Surrogate-model predictions

According to ML-r2SCAN+rVV10, CoPt(101) [P4/mmm] deposited on Hf2Ge(211) [I4/mcm] has an interface separation energy of 3.96 J/m^2.
According to ML-r2SCAN+rVV10, R-3m BaTiF6(10-10) on Fm-3m GeTe(111) has an interface separation energy of 0.29 J/m^2.
According to ML-r2SCAN+rVV10, Nb2Se3(10-1) [P2_1/m] deposited on Pb(110) [Fm-3m] has an interface separation energy of 0.62 J/m^2.
At the ML-r2SCAN+rVV10 level, HfN(100) [Fm-3m] deposited on Ti2O(10-10) [P-3m1] shows an interface separation energy of 2.97 J/m^2.
According to ML-r2SCAN+rVV10, IrO2(101) [P4_2/mnm] deposited on Ta(111) [Im-3m] has an interface separation energy of 5.81 J/m^2.
At the ML-r2SCAN+rVV10 level, RbHoSe2(10-14) [R-3m] deposited on RbErS2(10-14) [R-3m] shows an interface separation energy of 0.95 J/m^2.
At the ML-r2SCAN+rVV10 level, CaTi2O4(001) [Cmcm] deposited on CeO2(110) [Fm-3m] (remark: this method failed a lab check: work of separation) shows an interface separation energy of 2.1 J/m^2.
According to ML-r2SCAN+rVV10, Cs2SnCl6(110) [Fm-3m] deposited on RbO(001) [Immm] has an interface separation energy of 0.22 J/m^2.